Estimates, from a fitted model

For each compound: ML-estimated Debye temperature [K]; ML-estimated Young's modulus [GPa]
LaP<sub>2</sub>B<sub>3</sub>: 570 210
TiMn6: 450 190
Re<sub>7</sub>Te<sub>3</sub>: 190 100
Cs<sub>2</sub>Ge<sub>2</sub>Pd<sub>3</sub>S<sub>8</sub>: 170 26
Al0.99Se0.01: 440 80
TmGePd [F-43m]: 270 140
Pt<sub>2</sub>SnY: 240 130
Co<sub>7</sub>La<sub>2</sub>B<sub>3</sub>: 390 170
S<sub>0.9</sub>Br<sub>0.1</sub>: 170 15
SrAg2SnSe4 [I222]: 160 36
Nd<sub>3</sub>Ge<sub>4</sub>C<sub>4</sub>: 320 130
Ni<sub>2</sub>ZnYSb<sub>2</sub>: 290 110
FeVC<sub>2</sub> [Amm2, no. 38]: 710 360
Ru<sub>2</sub>KO<sub>6</sub>: 320 100
Mo<sub>0.1</sub>W<sub>0.9</sub>: 390 400
AlNb<sub>2</sub>N: 510 280
Al<sub>4</sub>TaLaB<sub>2</sub>: 480 210
MnNaBa<sub>2</sub>SbSe<sub>6</sub>: 190 44
Sr2Co2CuAs2O2: 270 110
C<sub>9</sub>H<sub>6</sub>VO<sub>3</sub>: 320 22
SrEuAg5Sb3: 160 53
Na2Ti2Nb2O [I4/mmm]: 310 90
BaDy3Cu2P5: 320 120
Os<sub>3</sub>Si<sub>7</sub>: 480 300
PdInGe<sub>3</sub>: 240 80
Au<sub>4</sub>La<sub>3</sub>: 150 51
MoGd<sub>3</sub>O<sub>7</sub>: 400 160
Lu6TeO12: 410 210
Ba0.98Co0.8Fe3.2Sb12.08: 280 120
Mg<sub>0.6</sub>Sr<sub>0.4</sub>Pb<sub>3</sub>: 130 43
CaAuAl: 250 80
Sr<sub>8</sub>Ge: 150 17